Sc4Mg3Zr (space group P4/mmm); ML-r2SCAN; visible light transmittance of a 10 nm film: 30.6 %
HfSc6Al5Ga3Cu (space group R-3m); ML-r2SCAN; visible light transmittance of a 10 nm film: 22.2 %
ZrZn2Au (space group I4/mmm); ML-r2SCAN; visible light transmittance of a 10 nm film: 24.9 %
CaLa2Pt4Ga3 (space group P-4m2); ML-r2SCAN; visible light transmittance of a 10 nm film: 37.5 %
LaAg4Au2 (space group P42/mnm); ML-r2SCAN; visible light transmittance of a 10 nm film: 33.5 %
La2IInO (space group Pm-3m); ML-r2SCAN+rVV10; visible light transmittance of a 10 nm film: 40.9 %
W2Re3C5 (space group P-6m2); ML-r2SCAN; visible light transmittance of a 10 nm film: 25.7 %
ScSn2Ag2 (space group Cmmm); ML-r2SCAN; visible light transmittance of a 10 nm film: 20.7 %
Sr3Au3Zn8 (space group Immm); ML-r2SCAN; visible light transmittance of a 10 nm film: 29.9 %
Ta5Ir6Al (space group Immm); ML-r2SCAN; visible light transmittance of a 10 nm film: 16.8 %
Sc3Pd4 (space group R-3); ML-r2SCAN; visible light transmittance of a 10 nm film: 37.4 %
Mg6Ga2N (space group P4/mmm); ML-r2SCAN+rVV10; visible light transmittance of a 10 nm film: 21.9 %
SrPd2Ga3 (space group Cmcm); ML-r2SCAN; visible light transmittance of a 10 nm film: 28.5 %
BaSr2La6Al9 (space group C2221); ML-r2SCAN; visible light transmittance of a 10 nm film: 20.4 %
Sr2InZn7 (space group P-4m2); ML-r2SCAN; visible light transmittance of a 10 nm film: 32.0 %
Hf3Zn33Ga4Co3Rh2 (space group P-42m); ML-r2SCAN; visible light transmittance of a 10 nm film: 15.9 %
La3PdP4 (space group Immm); ML-r2SCAN+rVV10; visible light transmittance of a 10 nm film: 34.1 %
Zr3Ir3Zn (space group P-62c); ML-r2SCAN; visible light transmittance of a 10 nm film: 20.1 %
Au4Rh3 (space group I4/mmm); ML-r2SCAN; visible light transmittance of a 10 nm film: 20.3 %
Ca5YAg6 (space group Cmmm); ML-r2SCAN; visible light transmittance of a 10 nm film: 46.7 %
Si3Pt (space group Pmm2); ML-r2SCAN; visible light transmittance of a 10 nm film: 24.2 %
La4GeTe2Se (space group P-1); ML-r2SCAN+rVV10; visible light transmittance of a 10 nm film: 54.7 %
Co10Cu5Ge14Mo7 (space group Immm); ML-r2SCAN; visible light transmittance of a 10 nm film: 21.7 %
Nb3Sn (space group Fm-3m); ML-r2SCAN; visible light transmittance of a 10 nm film: 18.8 %
ScHfPd6 (space group P63/mmc); ML-r2SCAN; visible light transmittance of a 10 nm film: 11.1 %
PdAuZnC (space group P4mm); ML-r2SCAN; visible light transmittance of a 10 nm film: 33.3 %
LiEuGe (space group P63mc); ML-r2SCAN; visible light transmittance of a 10 nm film: 32.4 %
EuMn2P2 (space group P-3m1); ML-r2SCAN+rVV10; visible light transmittance of a 10 nm film: 42.7 %
Ba4Zn3Ge5 (space group P-6m2); ML-r2SCAN; visible light transmittance of a 10 nm film: 38.7 %
Gd3Ni2 (space group C2/m); ML-r2SCAN; visible light transmittance of a 10 nm film: 27.5 %
Nb4GaC2P (space group P-6m2); ML-r2SCAN; visible light transmittance of a 10 nm film: 22.2 %
BaLiIn9Sn (space group C2/m); ML-r2SCAN; visible light transmittance of a 10 nm film: 15.6 %